Output of a DFT surrogate for materials that may not exist (not calculations)

1. HgZn₂O₃ [No. 43]: ML-r2SCANh static relative permittivity 15
2. Sr₂La₄Sn₃Te₂ [No. 139]: ML-HSE06 predicted bandgap energy 0.0 eV
3. YTi₄N₄ [No. 12], (312̄) face: ML-r2SCAN surface energy per unit area 1.4 J m⁻²
4. amorphous Si₀.₈₉Nb₀.₁₁O₂.₀₅₅: ML-r2SCAN with HSE06's shift (remark: a learned potential made the glass; this method failed a lab check) predicted E_Tauc 5.3 eV
5. K₂Rb₂BeSb₂ [No. 166]: ML-r2SCAN+rVV10 m_h 2.4 mₑ
6. Al-terminated 211 MAX-structured V₂AlC(0001)–Al₃Sc(111) interface: ML-r2SCAN+rVV10 (remark: this method failed a lab check) work of separation (WoS) 2.5 J m⁻²
7. Y₂Nb₃La₄ [No. 92]: ML-r2SCAN formation enthalpy 0.1 eV/atom
8. HfW2O8 [P213], Al on Hf's site: ML-r2SCAN with HSE06 band edges (remark: further charges may be stable) transition level ε(-1/0) measured from the VBM 1.7 eV
9. Sc₅Pb₃/ZnS(110) metal-semiconductor junction: ML-r2SCAN with HSE06 band edges (remark: this method failed a lab check) electron injection barrier 0.8 eV
10. film of LiF(100) [Fm3̄m] on PbS(111) [Fm3̄m]: ML-r2SCAN+rVV10 with HSE06 band edges valence band offset of LiF with respect to PbS -5.7 eV
11. Rb₂PdBr₃Cl [No. 38]: ML-r2SCAN+rVV10 m_h 5 mₑ
12. amorphous Al₄₁Se₅₄Te₅: ML-r2SCAN+rVV10 (remark: a learned potential made the glass) elastic modulus 39 GPa
13. amorphous Si₀.₅₃Al₀.₃₃B₀.₁₄O₁.₇₆₅: ML-r2SCAN+rVV10 (remark: a learned potential made the glass) elastic modulus 71 GPa
14. Y₄NiCu₂Al [No. 166]: ML-r2SCAN predicted bandgap energy 0.0 eV
15. LaCF [No. 12]: ML-HSE06 predicted bandgap energy 0.0 eV
16. amorphous Si65B29Y6 oxynitride with 48% N: ML-r2SCAN with HSE06's shift (remark: a learned potential made the glass; this method failed a lab check) predicted E_Tauc 4.9 eV